Neural-network predictions for known or invented materials:

Ba2 Bi6 Ni1 Sn1 Zr2 (P1̄) / ML-DFT-r2SCAN / width of hyperbolic range: 0.000 eV
Mg8 Mn1 Pd2 (C2/m) / ML-DFT-r2SCAN / width of hyperbolic range: 0.000 eV
SrPt3Zn2 (P6/mmm) / ML-DFT-r2SCAN / width of hyperbolic range: 0.000 eV
Au2 Cr2 Hf2 Ti1 (I4/mmm) / ML-DFT-r2SCAN / width of hyperbolic range: 0.000 eV
Cu1 In6 Rb1 (P4/mmm) / ML-DFT-r2SCAN / width of hyperbolic range: 0.000 eV
Ru3 Sc2 Zn1 (R3̄m) / ML-DFT-r2SCAN / width of hyperbolic range: 0.000 eV
In4 Li2 Sr3 (C2/m) / ML-DFT-r2SCAN / width of hyperbolic range: 0.000 eV
Ni5 P1 Zr1 (P4/mmm) / ML-DFT-r2SCAN / width of hyperbolic range: 0.000 eV
Ag2 Mg1 Ru1 (P4/mmm) / ML-DFT-r2SCAN / width of hyperbolic range: 0.000 eV
Zr3AgN (P4/mbm) / ML-DFT-r2SCAN / width of hyperbolic range: 0.000 eV
Sb1 Sr1 Te1 (P2₁/m) / ML-r²SCAN+rVV10 / width of hyperbolic range: 0.399 eV
Ga2 Pt9 Y1 (P4/mmm) / ML-DFT-r2SCAN / width of hyperbolic range: 0.000 eV
Bi1 Nd6 P2 Te3 (C2/m) / ML-r²SCAN+rVV10 / width of hyperbolic range: 0.021 eV
Be1 Fe1 P2 Sr1 (I4̄m2) / ML-DFT-r2SCAN / width of hyperbolic range: 0.000 eV
Al1 As3 Ni12 (P4/mmm) / ML-DFT-r2SCAN / width of hyperbolic range: 0.000 eV
Pr2Sn2In (P4/mbm) / ML-DFT-r2SCAN / width of hyperbolic range: 0.000 eV
Ti4CuGe4 (C2/m) / ML-DFT-r2SCAN / width of hyperbolic range: 0.000 eV
Sc2MnAlN (P4/mmm) / ML-DFT-r2SCAN / width of hyperbolic range: 0.000 eV
Ca1 In3 La1 (Cmcm) / ML-DFT-r2SCAN / width of hyperbolic range: 0.002 eV
Ta4Nb5CdAu2 (P63mc) / ML-DFT-r2SCAN / width of hyperbolic range: 0.000 eV
Ga3 Lu1 Pd1 (Cmcm) / ML-DFT-r2SCAN / width of hyperbolic range: 0.000 eV
Au2 Bi16 Pd1 Sc2 Sn4 (P31m) / ML-DFT-r2SCAN / width of hyperbolic range: 0.000 eV
As3 Co10 P1 S7 Te1 (P6₃/mmc) / ML-DFT-r2SCAN / width of hyperbolic range: 0.000 eV
Al1 Cr2 Ga1 Ir2 Ti2 (P4̄2m) / ML-DFT-r2SCAN / width of hyperbolic range: 0.000 eV